Machine-learning estimates, not calculations

With ML-estimated r2SCAN+rVV10, we obtain for Al(001) on Si-ended Mo5Si3(110) (W5Si3 structure) (remark: this method has passed no lab check, and failed one on pairs that react) a separation work of 2.14 J/m^2.
Calculations on the cubic CuS2 (110)/cubic Rb2Se (110) interface with ML-estimated r2SCAN+rVV10 (remark: this method failed a lab check: work of separation) yield an ideal work of separation (W_sep) of 0.71 J/m^2.
With ML-estimated r2SCAN+rVV10, we obtain for I4/mmm In(101) on P-4m2 Ga2AsP(100) [zincblende (110)] (remark: this method failed a lab check: work of separation) an ideal work of separation (W_sep) of 0.86 J/m^2.
Calculations on Pm-3m AuZn(111) on R-3 CaPdF6(01-12) with ML-estimated r2SCAN+rVV10 (remark: this method failed a lab check: work of separation) yield an ideal work of separation (W_sep) of 2.77 J/m^2.
With ML-estimated r2SCAN+rVV10, we obtain for the rhombohedral NaLuS2 (10-14)/cubic ZnS (110) interface an ideal work of separation (W_sep) of 0.72 J/m^2.
Calculations on the rhombohedral Y2C (0001)/orthorhombic BaSiO3 (001) interface with ML-estimated r2SCAN+rVV10 (remark: this method failed a lab check: work of separation) yield an ideal work of separation (W_sep) of 0.74 J/m^2.
Calculations on the orthorhombic Fe3C (010)/rhombohedral SnSb2Te4 (0001) interface with ML-estimated r2SCAN+rVV10 (remark: this method failed a lab check: work of separation) yield an ideal work of separation (W_sep) of 1.64 J/m^2.
With ML-estimated r2SCAN+rVV10, we obtain for the rhombohedral Ba3As2O8 (01-12)/cubic YNiBi (110) interface an ideal work of separation (W_sep) of 0.78 J/m^2.
Calculations on the cubic KMgF3 (110)/cubic BaSnO3 (110) interface with ML-estimated r2SCAN+rVV10 yield an ideal work of separation (W_sep) of 2.25 J/m^2.
Calculations on the monoclinic Hf2Te (001)/trigonal HfSe2 (0001) interface with ML-estimated r2SCAN+rVV10 (remark: this method failed a lab check: work of separation) yield an ideal work of separation (W_sep) of 0.63 J/m^2.
Calculations on the cubic PrPt2 (111)/monoclinic MoO2 (010) interface with ML-estimated r2SCAN+rVV10 yield an ideal work of separation (W_sep) of 3.07 J/m^2.